In place of calculations or measurements, all entries below give a machine-learned model's estimate of what the named method would yield. Some random noise has been added.

The table lists the ML-predicted r2SCAN+rVV10 relaxed interfacial work of separation for Ag(111) in contact with SrO(001) (rock salt structure) across an interface containing 7.6e14 atoms/cm² of O (remark: this method failed a lab check: a work of adhesion's change between two substrates) as 1.3 J/m2.
The ML-predicted HSE06 prediction for the pair binding energy (neutral charge states, negative if unbound) of a vacancy left by a missing Se atom and a vacancy on the Mo sublattice on neighbouring sites in monolayer MoSe2 is 2.67 eV.
Method: ML-predicted HSE06; property: pair binding energy (energy of the isolated neutral defects minus that of the neutral pair); structure: the Ru interstitial with Mg on a host lattice site as its nearest neighbour in diamond; value: 8.3 eV.
ML-predicted r2SCAN | a single F interstitial at the interface that Si(111) forms with LaSe (remark: an idealized interface) | segregation energy (minimum dopant energy over interface sites minus its energy within the semiconductor) | -3.9 eV
For reference, the ML-predicted r2SCAN dopant segregation energy (positive if the dopant prefers the semiconductor interior to every interface site) for P occupying one Si site at the interface between LaGe and Si(110) (remark: an idealized interface) is -1.15 eV.
